Surrogate-model predictions

| Compound | Method | Work of separation (WoS) [J/m^2] |
|---|---|---|
| platinum monogermanide (001) (Pnma)/MnPd(001) (P4/mmm) junction | ML-r²SCAN+rVV10 | 2.86 |